About these data: all values are estimated by a machine-learned model of the named method and are neither calculated nor measured. Some random noise has been added.

For the neutral-pair binding energy for the 1NN complex of a substitutional Ti atom with substitutional P in Si, the surrogate HSE06 value is about 1.13 eV.
Density functional theory with surrogate r2SCAN+rVV10 puts the work of separation after relaxation for the TiN(001)/SiO2(001) (α-cristobalite structure) interface with S at a coverage of 1/3 ML (remark: this method failed a lab check: a work of adhesion's change between two substrates) at 1.32 J/m².
Modelling Si containing interstitial Sc attached to a vacancy decorated with two B on adjacent substitutional sites (remark: all defects neutral) with surrogate HSE06, one finds that the stepwise interstitial binding energy is 4.21 eV.
This section concerns Ag at a site normally held by Hf and the Zr monovacancy on neighbouring sites in Hf0.5Zr0.5O2 in hafnia's polar orthorhombic form, with Hf and Zr in alternate (001) planes, whose pair binding strength (energy by which the neutral pair lies below its separate neutral constituents) in surrogate HSE06 is about -0.45 eV.
We report the surrogate r2SCAN relaxed work of separation (cost per unit area of detaching the film, with the impurity on the more favourable face) for a film of Ca(001) on B-ended ZrB2(0001) (aluminium diboride structure) with S at 4.8 atoms per nm² at the interface (remark: not checked against measurements) as 2.8 J/m2.
Here the vacancy-dopant cluster binding energy (amount by which the neutral cluster lies below all its isolated neutral parts) for the SbSV cluster in germanium is given by surrogate HSE06 as 3.6 eV.
Surrogate r2SCAN+rVV10 relaxed separation energy per unit area for Re(0001) in contact with rock salt-type NbN(001) across an interface containing N impurities at 5.2e14 cm⁻² (remark: this method has passed no lab check, and failed one on pairs that react): about 2.76 J/m².
At the surrogate HSE06 level, the defect-defect binding energy for the nearest-neighbour pair of a single C atom replacing Si and P occupying one Ge site in SiGe, ordered as zinc blende (the real alloy is random) (remark: all defects neutral) is 0.13 eV.
Surrogate r2SCAN interface segregation energy (lowest-energy interface site minus semiconductor bulk site) for a single Cu interstitial where RhSi meets Ge(001) (remark: an idealized interface): -1.5 eV.
The surrogate HSE06 pair binding energy (neutral charge states, negative if unbound) for substitutional Co and one Ni atom in an interstitial position in adjacent positions in the Ge (Fd-3m) lattice is 1.9 eV.
Evaluating the segregation energy (negative when the best interface site is more stable than a site inside the semiconductor) for an interface between PtZn and Si(001) containing an extra Au atom between lattice sites (remark: an idealized interface) with surrogate r2SCAN gives -1.8 eV.
Going by surrogate r2SCAN+rVV10, the work of separation (relaxed, with the impurity staying on whichever surface gives the lower energy) for Ir(111) on Nb2O5(110) (B-type pentoxide structure) with a sheet density of 6.8e14 F atoms per cm² trapped beneath the film (remark: this method failed a lab check: a work of adhesion's change between two substrates) should be 1.3 J/m2.
If you need the relaxed adhesion energy (work per area to split the interface, minimized over which surface keeps the impurity) for the CoAl(110)/V-ended aluminium diboride-type VB2(0001) junction incorporating H at a coverage of 0.62 ML (remark: not checked against measurements), surrogate r2SCAN gives 2.5 J/m².
For AlAs (F-43m) containing a single B interstitial and La on the Al sublattice as nearest neighbours, surrogate HSE06 gives the defect binding energy (pair and separate parts all uncharged, positive means bound) as 1.1 eV.
We report the surrogate HSE06 defect binding energy (pair and separate parts all uncharged, positive means bound) for the Ru-on-Ge substitution in the first coordination shell of W substituting for Ge in SiGe as 0.13 eV.
The surrogate HSE06 result for the neutral-pair binding energy (positive when the pair is more stable than its separate neutral parts) of Nb occupying one Si site and an interstitial Cr atom in adjacent positions in the SiGe (F-43m) lattice is about 1.2 eV.
